Surrogate-model predictions

| Crystal | Case | Theory | Remark | Result |
|---|---|---|---|---|
| cubic Sc$_{2}$O$_{3}$ | boron dopant on a scandium site next to hydrogen at an interstitial site | surrogate HSE | shallow levels aren't counted | transition level above valence band (-1/-3) 5.64 eV |
| α-quartz SiO$_{2}$ | zirconium interstitial migration, charge state 0 | estimated r²SCAN | - | migration barrier 0.69 eV |